Surrogate-model predictions

surrogate r2SCAN predicts that Sr migration by the interstitial mechanism in AlAs (F-43m) (zinc-blende, charge +2) has a migration barrier of 1.6 eV.

ML-r2SCAN gives vacancy-assisted diffusion of substitutional S on Te sites in zinc telluride (ZnTe) (q = 0) a migration barrier of 2 eV.

ML-HSE06 predicts that C on N's site next to Y on Ga's site in wurtzite GaN (P63mc) (remark: shallow levels aren't counted) has a (3+/5+) level relative to the valence band maximum of 0.03 eV.

ML-predicted r2SCAN gives Br migration by the vacancy mechanism in CaF2 (Fm-3m) (fluorite-type, on F's site, paired with a vacancy of F, charge +1) a migration barrier of 1.97 eV.

ML-estimated HSE06 predicts that O-site As paired with Si-site Mn in hafnon (hafnium orthosilicate) (remark: shallow levels aren't counted) has a (4+/5+) level relative to the valence band maximum of 0.18 eV.

estimated r2SCAN gives Be migration by the interstitial mechanism in Si3N4 (P63/m) (β-phase, charge 0) a migration barrier of 0.62 eV.

ML-HSE06 gives Si-site Sb paired with a F interstitial defect in 4H-carborundum (#186) an E_bind (positive means attraction) for E_F at midgap of 0.6 eV.

ML-estimated HSE06 predicts that Ge-site Mg paired with O on the Ge site in rutile germanium oxide has an E_bind (positive means attraction) for Mg_Ge⁻ + O_Ge²⁺ ⇌ (Mg_Ge-O_Ge)⁺ of 2.07 eV.